Values estimated by a neural network for materials that may not exist (not first-principles results).

Compound & Symmetry & System & Method & Remark & Result \\
\hline
F$\bar{4}$3m AlP(110) on P6$_3$/mmc BN(0001) & - & - & ML-r²SCAN+rVV10 with HSE06 band edges & - & valence band offset ΔE$_v$ (positive if lower in the substrate) 0.57 eV \\
crystalline CdNb on amorphous Al2O3 with 7 O/nm² between them & - & - & ML-DFT-r2SCAN & a learned potential made the glass & unrelaxed W$_{sep}$ 2.24 J/m2 \\
a-Ta$_{0.36}$Te$_{0.45}$Se$_{0.19}$ & - & - & ML-DFT-r2SCAN & a learned potential made the glass & static dielectric constant 18.9 \\
CaGePt2 & P-62m & - & ML-r²SCAN, from the Fermi surface & - & ⟨ħω_p⟩ 4.39 eV \\
AcZnAsO & P4/nmm, no. 129 & - & ML-DFT-r2SCAN & - & electron effective mass 0.220 m_e \\
a-Al$_{0.56}$Ge$_{0.36}$Si$_{0.08}$O$_{1.72}$ & - & - & ML-r²SCAN with HSE06's shift & a learned potential made the glass; this method failed a lab check & estimated E$_{Tauc}$ 4.72 eV \\
P$\bar{3}$m1 MgAl$_2$C$_2$(10$\bar{1}$1)/Fm$\bar{3}$m TiC(100) interface & - & - & ML-r²SCAN+rVV10 & this method failed a lab check & ideal work of separation (W$_{sep}$) 2.15 J/m2 \\
strontium lead oxide Sr$_4$PbO$_6$ & R$\bar{3}$c, no. 167 & - & ML-DFT-r2SCAN & - & mean linear CTE at room temperature 13.1 ppm/°C \\
amorphous Zn58In32Al10 oxide & - & - & ML-r²SCAN+rVV10 & a learned potential made the glass & E$_{form}$ -1.81 eV atom⁻¹ \\
a-Nb$_{0.7}$Si$_{0.18}$La$_{0.12}$O$_{2.29}$ & - & - & ML-DFT-r2SCAN & a learned potential made the glass & static dielectric constant 18.2 \\
Fm-3m NaCl(100) on I4/mmm TiAl3(112) & - & - & ML-r²SCAN+rVV10 & this method failed a lab check & ideal work of separation (W$_{sep}$) 0.40 J/m2 \\
film of Ag(001) on BaWO$_4$(001) & - & - & ML-r²SCAN+rVV10 & this method failed a lab check & separation work 0.49 J/m2 \\
barium hafnium tantalum oxide Ba$_3$HfTa$_4$O$_{15}$ & Pc, no. 7 & interstitial Hf diffusion, ion charge: 2, path: the easiest & ML-HSE06 on a learned potential's paths & - & diffusion energy barrier 1.89 eV \\
a-Si$_{0.52}$La$_{0.27}$Sr$_{0.21}$O$_{1.66}$ & - & - & an ML model of a learned potential & - & mass density (ρ) 4.04 g/cm^3 \\
sodium scandium tin nitride NaScSnN$_2$ & P6$_3$mc, no. 186 & - & ML-r²SCAN+rVV10 & - & compression modulus 74 GPa \\
a-Zr$_{0.7}$Sr$_{0.3}$O$_{1.24}$N$_{0.31}$ on top of ML MoTe$_2$ & - & - & ML-r²SCAN with hybrid band edges & a learned potential made the glass; this method failed a lab check & conduction-band offset ΔE$_c$ (insulator minus the semiconductor) 2.28 eV \\
Zn3O(Se2)(TeO3) & P213 & interstitial Na & an ML model of the study of a defect (r²SCAN+rVV10, against HSE06's band edges) & further charges may be stable & E$_{form}$ (mid-gap Fermi level, growth conditions favoring the defect) 1.53 eV \\
La$_8$GaB$_3$Sb$_4$Pd$_4$ & P6$_3$/mmc, no. 194 & - & ML-r²SCAN+rVV10 & - & intraband plasma frequency 1.60 eV \\
NdTbGaAlO$_6$ & P$\bar{1}$, no. 2 & - & ML-DFT-HSE06 & - & static relative permittivity 18.7 \\
P-43m Cu3TaS4(100) on P4/nmm BiOCl(001) & - & - & ML-r²SCAN+rVV10 with HSE06 band edges & - & valence band offset ΔE$_v$ (positive if lower in the substrate) 2.80 eV \\
MnRu$_2$Ni$_2$Al$_5$ intermetallic & P$\bar{6}$, no. 174 & neutral vacant Mn site, Mn-rich limit & ML-DFT-r2SCAN & - & defect formation energy 0.63 eV \\
CrNb2Mo2O14 & P-1 & Cr vacancy & ML-r²SCAN+rVV10 with HSE06 band edges & further charges may be stable & acceptor level (0/1−) above E$_v$ 1.87 eV \\
ZnSn(BO$_3$)$_2$ & R$\bar{3}$, no. 148 & Ga replacing Sn & ML-DFT-HSE06 & further charges may be stable & acceptor level (0/1−) above E$_v$ 0.63 eV \\
dysprosium scandium sulfide Dy$_3$ScS$_6$ & Ia$\bar{3}$, no. 206 & (110) surface & ML-DFT-r2SCAN & 4f levels left out & ionization potential (IP) 5.87 eV \\
In$_x$Ga$_{1-x}$N (x = 0.1875)/Mg$_{0.375}$Cd$_{0.25}$Zn$_{0.375}$O interface, pseudomorphic on ZnO(10$\bar{1}$0) & - & - & ML-HSE06 + SOC & this method failed a lab check & valence band offset ΔE$_v$ (positive if lower in the second layer) 0.37 eV \\
La$_2$ScAl$_3$Pd$_4$Rh$_2$ & P3, no. 143 & - & ML-DFT-PBEsol & - & compression modulus 114 GPa \\
samarium dititanate (10$\bar{2}$) surface & P2$_1$, no. 4 & from the bulk band edges & ML-DFT-r2SCAN & 4f levels left out & ionization potential (IP) 6.67 eV \\
BaSnO$_3$/LaAl$_x$Sc$_{1-x}$O$_3$ (x = 0.5) interface, pseudomorphic on Ba$_{0.5}$Pb$_{0.5}$TiO$_3$(001) & - & - & an ML model of a dielectric-dependent hybrid + SOC & this method failed a lab check & conduction band offset ΔE$_c$ (positive if lower in the first layer) 3.37 eV \\
CdS(000$\bar{1}$)–Nb$_3$Pt interface & - & - & ML-DFT-r2SCAN & - & interfacial energy per unit area (γ$_{int}$) 0.15 J/m2 \\
Rb$_2$Pt(H$_2$O$_2$)(CN)$_4$ & C2/c, no. 15 & - & ML-DFT-r2SCAN & - & modulus of elasticity in shear 7.3 GPa \\
amorphous Ge21As27Se52 & - & - & ML-DFT-r2SCAN & a learned potential made the glass & static dielectric constant 10.5 \\
Ge(110)–NbRh$_3$ interface & - & - & ML-DFT-r2SCAN & - & interfacial energy per unit area (γ$_{int}$) 0.30 J/m2 \\